Machine-learning estimates, not calculations

{"compound": "Pm-3n Mo3Ge(100) on Pa-3 CuS2(100)", "method": "estimated r2SCAN+rVV10", "ideal work of separation [J m-2]": 3.1}
{"compound": "tetragonal Co2B(101) on top of TiSi2(111) (Fddd)", "method": "estimated r2SCAN+rVV10", "ideal work of separation [J m-2]": 4.17}
{"compound": "P-6m2 WC(11-20) on F-43m BeS(100)", "method": "estimated r2SCAN+rVV10", "remark": "this method failed a lab check: work of separation", "ideal work of separation [J m-2]": 2.29}
{"compound": "cubic TiW(110) [bcc (110)] on top of orthorhombic BaAg2(112)", "method": "estimated r2SCAN+rVV10", "ideal work of separation [J m-2]": 2.21}
{"compound": "Fd-3m Ti2C(100) on Pnma GeS(100)", "method": "estimated r2SCAN+rVV10", "remark": "this method failed a lab check: work of separation", "ideal work of separation [J m-2]": 2.16}
{"compound": "Pnma TiB(001) on Cmcm SnSe(010)", "method": "estimated r2SCAN+rVV10", "remark": "this method failed a lab check: work of separation", "ideal work of separation [J m-2]": 2.31}
{"compound": "Cu3Au(111) on Al-ended LiAlO2(101) (γ-LiAlO2 structure)", "method": "estimated r2SCAN+rVV10", "remark": "this method failed a lab check: a work of adhesion's change between two substrates", "ideal work of separation [J m-2]": 1.15}
{"compound": "A15 Nb3Au(111) on top of monoclinic TaTe2(20-1)", "method": "estimated r2SCAN+rVV10", "ideal work of separation [J m-2]": 2.27}
{"compound": "Fd-3m MgCu2(110) on R-3m Ba2NF(0001)", "method": "estimated r2SCAN+rVV10", "remark": "this method failed a lab check: work of separation", "ideal work of separation [J m-2]": 1.02}
{"compound": "CsCl-type SmRh(100) on top of tetragonal Ti5Si4(001)", "method": "estimated r2SCAN+rVV10", "ideal work of separation [J m-2]": 4.58}
{"compound": "cubic CoSi2(110) on top of monoclinic Cu2SiS3(010)", "method": "estimated r2SCAN+rVV10", "remark": "this method failed a lab check: work of separation", "ideal work of separation [J m-2]": 1.68}
{"compound": "tetragonal Ni2B(110) on top of trigonal Te(10-10)", "method": "estimated r2SCAN+rVV10", "remark": "this method failed a lab check: work of separation", "ideal work of separation [J m-2]": 2.65}
{"compound": "Pm-3m Ti3AlC(100) on P4/mmm BaNb7O9(001)", "method": "estimated r2SCAN+rVV10", "ideal work of separation [J m-2]": 3.41}
{"compound": "In(101)/Na2O(111) interface", "method": "estimated r2SCAN+rVV10", "remark": "this method failed a lab check: a work of adhesion's change between two substrates", "ideal work of separation [J m-2]": 0.59}
{"compound": "cubic ZrMo2(100) on top of pyrite-type PdAs2(100)", "method": "estimated r2SCAN+rVV10", "ideal work of separation [J m-2]": 3.75}
{"compound": "orthorhombic Y3Ge5(010) on top of trigonal BaZnO2(10-10)", "method": "estimated r2SCAN+rVV10", "remark": "this method failed a lab check: work of separation", "ideal work of separation [J m-2]": 1.85}
{"compound": "orthorhombic GeS(100) on top of cubic SnF3(100)", "method": "estimated r2SCAN+rVV10", "ideal work of separation [J m-2]": 0.19}
{"compound": "rhombohedral GeTe(11-20) on top of tetragonal ZrO2(001)", "method": "estimated r2SCAN+rVV10", "ideal work of separation [J m-2]": 0.35}
{"compound": "hexagonal La(0001) on top of fcc Al(100)", "method": "estimated r2SCAN+rVV10", "ideal work of separation [J m-2]": 2.29}
{"compound": "Fd-3m Si(100) on P-43m Cu3NbSe4(100)", "method": "estimated r2SCAN+rVV10", "ideal work of separation [J m-2]": 0.8}
{"compound": "hexagonal CdS(0001)B on top of hexagonal BN(0001)", "method": "estimated r2SCAN+rVV10", "ideal work of separation [J m-2]": 0.31}
{"compound": "hexagonal MnBi(10-10) on top of bcc W(100)", "method": "estimated r2SCAN+rVV10", "ideal work of separation [J m-2]": 3.02}
{"compound": "AgMg(110)/β-gallia-structured Ga2O3(010) interface", "method": "estimated r2SCAN+rVV10", "remark": "this method failed a lab check: a work of adhesion's change between two substrates", "ideal work of separation [J m-2]": 2.29}
{"compound": "cubic CoSi(110) on top of fcc Ag(110)", "method": "estimated r2SCAN+rVV10", "ideal work of separation [J m-2]": 2.1}